Estimates, from a fitted model

For each compound: ML-estimated refractive index; ML-estimated E_g [eV]; ML-estimated dielectric constant; ML-estimated incompressibility [GPa]
Al14H4S2F5 is 2.50, 2.08, 15.8, 58
Pb0.621Cd0.3Sr0.0632Co0.0158F2 is 1.72, 4.86, 20.8, 62
HfHg3Se2Br3F15 is 1.63, 3.77, 8.7, 19.3
Ba3Fe2Ge3Te12 is 3.05, 0.57, 14.5, 25.1
Rb2Cd2Se3O12 is 1.65, 4.14, 7.3, 33.8
Li10GdMo3N3O11 is 1.90, 3.39, 9.0, 58
RbHWO4 (Pbca) is 1.67, 4.74, 6.9, 22.5
KYO2 is 1.81, 6.05, 11.9, 85
K2Ge2(SeO4)3 is 1.71, 4.92, 7.6, 40.0
Rb2BaH12S2O14 is 1.49, 6.68, 6.1, 23.1
AuI3 is 2.76, 1.00, 8.3, 13.0
Zn0.97Mg0.014Fe0.01Ca0.006C0.9N0.1O3 is 1.80, 4.21, 10.2, 117
Lu3Sc5S12 is 2.68, 2.15, 18.6, 73
Cu3Si3Ga2O12 is 1.87, 3.25, 8.5, 154
Ba0.6Cd0.4F2 is 1.52, 7.05, 11.8, 60
K2AlZnF7 is 1.41, 8.78, 6.9, 61
SeBr2 is 2.41, 2.30, 6.0, 10.1
KZnCl3 (Pnma) is 1.62, 5.99, 7.2, 17.7
Cs2CoMo2O14Na12 is 1.79, 2.01, 9.7, 48.3
AgHgCl3 (Pnma) is 1.93, 3.00, 12.1, 22.4
Na2H2MoO5 is 1.64, 4.52, 6.0, 30.5
IrSbSe4 is 4.10, 1.02, 23.4, 43.5
Sr6Gd2Ti4O17 is 2.17, 3.68, 62, 145
Sr4Nd2Cu6O13 is 2.35, 1.25, 15.8, 108